Estimates from a network trained on simulations (not calculations).

amorphous Si0.68B0.32O1.384N0.304
functional: ML-r²SCAN
remark: a learned potential made the glass
static dielectric constant: 4.18

CsNi2SiAsO7 in R-3, Si migration by the vacancy mechanism, charge: 2, path: the easiest
functional: ML-r²SCAN on a learned potential's paths
migration barrier: 2.38 eV